Estimated by a model fitted to DFT

## rutile-type GeO₂(101)–Al₃Sc(111) interface
estimated r²SCAN+rVV10 results
remark: this method failed a lab check: a work of adhesion's change between two substrates
W_sep: 3.1 J m⁻²

## NiSb(10-10) on a cubic HfO₂(111) substrate
estimated r²SCAN+rVV10 results
remark: this method failed a lab check: work of separation
W_sep: 0.4 J m⁻²

## MgF₂(100) on a LiO(10-12) substrate
estimated r²SCAN+rVV10 results
W_sep: 1.6 J m⁻²

## LaGaO₃(001) on an AlGaN₂(100) [wurtzite (11-20)] substrate
estimated r²SCAN+rVV10 results
W_sep: 2.3 J m⁻²

## trigonal Si₃N₄(10-10) on a ScNiBi(110) substrate
estimated r²SCAN+rVV10 results
W_sep: 2.6 J m⁻²

## Bi₂Se₃(0001) on a BeSe(110) substrate
estimated r²SCAN+rVV10 results
W_sep: 0.2 J m⁻²

## Cmcm VB(010) on P21/c Ba3P14(010)
estimated r²SCAN+rVV10 results
remark: this method failed a lab check: work of separation
W_sep: 2.1 J m⁻²

## Ga₂AsP(112) [zincblende (110)] on a Cu₃VS₄(110) substrate
estimated r²SCAN+rVV10 results
W_sep: 1 J m⁻²

## P63mc CdS(11-20) on P-6m2 GaSe(0001)
estimated r²SCAN+rVV10 results
W_sep: 0.2 J m⁻²

## SiO₂(101) [I-42d] on a Fe₂O₃(0001) substrate
estimated r²SCAN+rVV10 results
W_sep: 2.5 J m⁻²

## baddeleyite-type HfO₂(−111)–Bi(0001) interface
estimated r²SCAN+rVV10 results
remark: this method failed a lab check: a work of adhesion's change between two substrates
W_sep: 0.4 J m⁻²

## NbB₂(10-11) on a FeBO₃(10-14) substrate
estimated r²SCAN+rVV10 results
remark: this method failed a lab check: work of separation
W_sep: 1.5 J m⁻²

## Fm-3m Cu(100) on Cmcm CaAg(001)
estimated r²SCAN+rVV10 results
W_sep: 2.2 J m⁻²

## TaS₃(10-2) on a ZrH₂(112) substrate
estimated r²SCAN+rVV10 results
W_sep: 1.8 J m⁻²

## Cu(111) on In2O3(11−20) (corundum structure)
estimated r²SCAN+rVV10 results
remark: this method failed a lab check: a work of adhesion's change between two substrates
W_sep: 1.5 J m⁻²

## Ag(111) on a MgGeO₃(110) substrate
estimated r²SCAN+rVV10 results
remark: this method failed a lab check: work of separation
W_sep: 0.6 J m⁻²